A fitted model's guesses.

Within ML-r2SCAN+rVV10, a-Ta0.65Al0.24Si0.11O1.44N0.51 (remark: a learned potential made the glass) is found to have a Young's modulus of 125 GPa.